Estimates, from a fitted model

Each compound, then its ML-estimated direct gap [electron-volts]
Sn0.9Sb0.1S2 is 2.4
Ga4SiC4 is 2.6
LiTa<sub>3</sub>Re<sub>2</sub>HgO<sub>16</sub> is 3.4
NbRe<sub>2</sub>N<sub>2</sub>Cl<sub>7</sub> is 1.6
Zn<sub>0.84</sub>Co<sub>0.16</sub>S is 2.7
Cu4TiTe4 (F-43c) is 1.0
SrInCuSe3 is 2.0
SmTlS2 is 2.8
RbZr<sub>2</sub>TeSe<sub>10</sub> is 1.6
Cs<sub>2</sub>AgBiBr<sub>5.12</sub>I<sub>0.88</sub> is 2.5
BaErAgSe<sub>3</sub> is 2.4
Rb<sub>2</sub>Ni<sub>3</sub>BiSe<sub>6</sub> is 0.9
Ca<sub>2</sub>TaBiO<sub>6</sub> (R-3) is 3.8
FeSi<sub>4</sub>As<sub>4</sub> is 1.0
Ba<sub>3</sub>Zr<sub>3</sub>Cd<sub>2</sub>Si<sub>2</sub>P<sub>10</sub> is 1.2
Cs2AgBiBr3.9I2.1 is 2.4
Gd3BSe3O3 is 2.0
La<sub>0.99</sub>Ce<sub>0.01</sub>N<sub>0.94</sub> is 1.0
Na3Sc3H2S7 is 2.7
PSeCl9 is 3.4
EuCaSnO<sub>4</sub> is 2.7
(CH3KH3)3Bi2I9 is 2.4